Surrogate-model predictions

According to ML-HSE06, an In substitutional on Zr paired with a W substitutional on Zr in monoclinic ZrO2 (remark: shallow levels aren't counted) has a (2+/+) double donor level above the valence band of 0.25 eV. According to ML-predicted HSE06, a Be substitutional on Hf paired with an O monovacancy in monoclinic HfO2 (remark: shallow levels aren't counted) has a (2+/0) transition level above the valence band of 1.09 eV.